Machine-learning estimates, not calculations

| Formula | Case | Method | Pair binding energy (positive if bound) for $\mathrm{Fe_{Hf}}^{0}$ + $\mathrm{Sr_{Hf}}^{-1}$ → ($\mathrm{Fe_{Hf}}$-$\mathrm{Sr_{Hf}}$)$^{-1}$ [eV] |
|---|---|---|---|
| ferroelectric orthorhombic HfO$_2$ | pair made of an iron-on-hafnium substitution and a strontium-on-hafnium substitution | ML-estimated HSE06 hybrid DFT | 0.85 |